Predictions of a model fitted to DFT for real and hypothetical materials:

Within ML-DFT (r2SCAN), a Sn₃Pt gate on a-ZrO₂ (remark: a learned potential made the glass; this method failed a lab check) is found to have an eWF of 4.3 eV.
amorphous Ag₀.₀₅Sb₀.₆Se₀.₃₅ was studied in ML-r²SCAN+rVV10 (remark: a learned potential made the glass), where its density ρ equals 5.9 g/cm3.